compound & symmetry & functional & interband contribution to ε_2 at 3 eV \\
\hline
MgZr2H3 & Cmce, no. 64 & ML-DFT-r2SCAN & 10.7 \\